Estimated by a model fitted to DFT

Fm-3m Al(110) deposited on F-43m BN(110); ML-predicted r2SCAN+rVV10 (remark: this method failed a lab check: work of separation); work of separation 1.1 J/m²